A fitted model's guesses for materials that may not exist.

At the ML-RPBE level, the (10-12) face of Sc2FeCuSn2 (space group P3m1, No. 156) shows a ΔE_OOH* (RPBE) of 1.85 eV.

At the ML-r²SCAN+rVV10 with HSE06 band edges level, the tungsten diselenide monolayer/Pt3Sn(111) interface (remark: this method failed a lab check) shows an electron barrier height of 0.97 eV.

According to ML-r²SCAN+rVV10, the neutral tellurium vacancy in Ba2SrLaSbTe3 (space group P-1, No. 2) (Te-rich) has an E_form of 4.44 eV.

According to ML-DFT (r2SCAN), the (10-11) face of PdScPO5 (space group P3121, No. 152) (from the bulk band edges) has an ionization potential (IP) of 6.62 eV.

At the ML-DFT (r2SCAN) level, the neutral oxygen vacancy in In2Ir2O7 (space group P3121, No. 152) (O-rich) shows an E_form of 3.03 eV.

At the ML-DFT (r2SCAN) level, a crystalline Pt3Ni/a-ZrO2 stack (remark: a learned potential made the glass) shows an unrelaxed W_sep of 1.44 J/m².

At the ML-DFT (r2SCAN) level, Ca7Ga17Pt14Rh7 (space group P4/nmm, No. 129) shows a formation energy of -0.88 eV/atom.

According to ML-DFT (r2SCAN), a GaV/a-HfSiO4 stack, with 2 interfacial O atoms per nm² (remark: a learned potential made the glass) has an unrelaxed W_sep of 0.92 J/m².

According to ML-r²SCAN+U, CoRuIr2O8 (space group Cmmm, No. 65) has a plasma energy ħω_p of 1.77 eV.

At the ML-r²SCAN+U level, Ba5Hg2O10 (space group Ima2, No. 46) shows a conduction-band effective mass of 1.84 m₀.

At the ML-r²SCAN+rVV10 level, bilayer CuBr2 (remark: this method failed a lab check) shows a W_sep of 0.219 J/m².

At the ML-DFT (r2SCAN) level, yttrium phosphide (space group Fm-3m, No. 225) shows an electron-phonon resistivity at 300 K of 27.8 μΩ cm.

According to ML-r²SCAN with HSE06's shift, glassy Si0.45Nb0.36B0.19O1.93N0.1 (remark: a learned potential made the glass; this method failed a lab check) has a predicted Tauc-plot optical bandgap of 4.33 eV.

According to ML-DFT (r2SCAN), the La2Sb/diamond(110) contact has an energy per unit interface area of 3.61 J/m².

At the ML-DFT (r2SCAN) level, Be2Si2C3 (space group P42/nmc, No. 137) shows a G of 204 GPa.

According to ML-HSE06 with spin–orbit coupling, the interface of Si0.96875Ge0.03125 with Si0.0625Ge0.9375, pseudomorphic on Ge(110) (remark: this method failed a lab check) has a conduction-band offset (Si0.0625Ge0.9375 minus Si0.96875Ge0.03125) of 0.43 eV.

At the ML-r²SCAN+rVV10 level, Cs2AgScH6 (space group Fm-3m, No. 225) shows a predicted bandgap of 2.16 eV.

At the ML-DFT (r2SCAN) level, the (100) surface of Fe8Co2Ge (space group C2/m) shows a r²SCAN ΔE_ads(H) of -0.65 eV.

According to ML-DFT (r2SCAN), Mn2In3Cu2Te8 (space group Fd-3m, No. 227) has a G of 17.3 GPa.

At the ML-hybrid DFT (HSE06) level, KCrS2 (space group R-3m) shows an ε_inf of 5.83.

According to ML-r²SCAN+rVV10, Ga(010) on Li-ended LiAlO2(101) (γ-LiAlO2 structure) (remark: this method failed a lab check) has an ideal work of separation of 0.61 J/m².

According to ML-r²SCAN+rVV10, amorphous Al36In29Sn25Hf10 oxide (remark: a learned potential made the glass) has a ρ of 6.01 g cm⁻³.

According to ML-r²SCAN+D3, glassy Ga15Ge29Se56 (at.%) (remark: a learned potential made the glass) has an energy of formation (E_form) of -0.31 eV/atom.

At the ML-r²SCAN+rVV10 with HSE06 band edges level, Rh(001) on MgAl2O4(001) (spinel structure) shows an electron barrier height of 3.58 eV.